YIrGe₂ (Immm) was studied in ML-DFT (r2SCAN), where its interband ε_2 at 2 eV equals 13.
NdAg(SO₄)₂ (P2₁/m) was studied in ML-DFT (r2SCAN), where its highest longitudinal-optic (LO) polar mode frequency equals 1280 cm-1.
Within ML-DFT (r2SCAN), RbNbSe (P3̄m1) is found to have a minimum unscreened ħω_p over polarizations of 0.3 eV.
Within ML-DFT (r2SCAN), La5HfIr6 (Immm) is found to have a cohesive energy of 6.4 eV atom⁻¹.
Within ML-DFT (r2SCAN), TaNb₆Co₆ (R3̄m) is found to have a site magnetic moment (max.) of 1.3 μB.
Mg4Se3S (Pmm2) (at 300 K) was studied in ML-r2SCAN+rVV10, where its thermal diffusivity of the lattice equals 11 mm²/s.
NaCu3ReAg2Cl10 (P21) was studied in ML-r2SCAN shifted to the HSE06 gap, where its optical absorption coefficient for vertical transitions at a wavelength of 589 nm equals 0 per μm.
RbBaNbO₄ (Pnma) was studied in ML-DFT (r2SCAN), where its elastic stiffness constant C13 equals 33 GPa.